Predictions of a model fitted to DFT for real and hypothetical materials

According to ML-r2SCAN+rVV10 shifted to the HSE06 gap, monoclinic CsAuTeSe₂ (No. 12) has an onset of direct absorption at 1 per μm of 1.66 eV.
According to ML-r2SCAN+U, rhombohedral Fe₃V₂Cr(SeO₄)₆ (No. 166) has a longitudinal sound speed of 5.47 km/s.
At the ML-DFT (r2SCAN) level, tetragonal Tl₅ZnAu₄ (No. 123) shows an elastic constant (C66) of 10.0 GPa.
At the ML-DFT (r2SCAN) level, Rh5Pd (C2/m) shows a Debye temperature of 455 K.
At the ML-r2SCAN+U and HSE06 level, monoclinic CuNiAs₂O₇ (No. 5) shows a largest thickness coupling k2 of 4.76 %.
According to ML-DFT (r2SCAN), Cs2La3Nd3F20 (Fdd2) has a distance to the next conduction band of 0.01 eV.
According to ML-r2SCAN+rVV10, orthorhombic Cs₂CaIBr₃ (No. 71) has an electron density of states mass of 0.44 m_e.
At the ML-r2SCAN shifted to the HSE06 gap level, tetragonal LaIn(PO₄)₂ (No. 82) shows a Abbe number of 53.6.
According to ML-r2SCAN+rVV10 with HSE06 band edges, P6₃/mmc Ti₂AlN(0001) on top of P6₃/mmc SrAgP(0001) (remark: this method failed a lab check) has a hole barrier of -0.21 eV.
At the ML-DFT (r2SCAN) level, orthorhombic Ca₁₅ZrSi₁₆ (No. 35) shows a net magnetic moment of 0.000 μB/atom.
At the ML-r2SCAN+rVV10 level, Rb2AcNpSe4 (P-1) shows a distance to the next valence band of 0.124 eV.
At the ML-r2SCAN+rVV10 level, triclinic C₁₄H₃₂At₄P₂Se₂ (No. 2) shows a distance to the next conduction band of 0.27 eV.
According to ML-DFT (r2SCAN), trigonal Ti₁₀GeZn₆ (No. 162) has a density of 5.80 g/cm³.
According to ML-r2SCAN+rVV10, SrIn2As2 (P2/m) has a density of 5.51 g/cm³.
At the ML-DFT (r2SCAN) level, monoclinic Y₉Ga₂Ni₆Sn₃Te₄Rh₃ (No. 8) shows a Debye temperature of 309 K.
According to ML-r2SCAN+rVV10, tetragonal Sr₃CaO₄ (No. 123) has a vibrational free energy (1000 K) of -306 meV/atom.
According to ML-hybrid DFT (HSE06), Lu7GdO12 (P3m1) has an estimated band gap with spin-orbit coupling of 5.16 eV.
According to ML-DFT (r2SCAN), amorphous Co68B17Ta15 (remark: a learned potential made the glass) has a mean coordination of 12.1.
According to ML-DFT (r2SCAN), monoclinic Mg₂CdO₃ (No. 9) has a highest longitudinal phonon frequency at gamma of 654 cm-1.
At the ML-DFT (r2SCAN) level, orthorhombic LuRhGe₂ (No. 63) shows a mean sound speed of 2.05 km/s.
At the ML-r2SCAN+SOC level, AlTiSbO6 (P42nm) shows a r2SCAN gap with the coupling of 2.30 eV.
At the ML-DFT (r2SCAN) level, Al8SbAs7 (F-43m) shows a mean longitudinal polar phonon of 49.6 meV.
According to ML-DFT (r2SCAN), triclinic Y₈Sc₄Zn₄Ag₃C₃ (No. 2) has a resistivity times mean free path of 38.1 ×10⁻¹⁶ Ω m².
At the ML-DFT (r2SCAN) level, tetragonal Pd₉AgSn₂ (No. 123) shows a reflectance (450 nm) of 58.6 %.